Estimated by a model fitted to DFT

When B(01-12) grown on SrO<sub>2</sub>(001) is calculated with ML-predicted r²SCAN+rVV10, the ideal work of separation is 4.47 J/m^2.

When Y<sub>2</sub>C(10-14) grown on ScBO<sub>3</sub>(10-14) is calculated with ML-predicted r²SCAN+rVV10 (remark: this method failed a lab check: work of separation), the ideal work of separation is 1.41 J/m^2.

We ran ML-predicted r²SCAN+rVV10 on P-62m Pd2Ge(11-21) on P63/mmc Ti(10-10) and found that its ideal work of separation is 4.1 J/m^2.

When Fd-3m SrPd2(110) on P4mm BaTiO3(110) is calculated with ML-predicted r²SCAN+rVV10 (remark: this method failed a lab check: work of separation), the ideal work of separation is 1.35 J/m^2.